Surrogate-model predictions

Task: estimate the ML-estimated DFT-HSE06 result for the tantalum-lithium pair (Ta_Ga–Li_i) in hexagonal GaN.
Answer: binding energy of the complex for Fermi energy at mid-gap (positive means attraction) -0.83 eV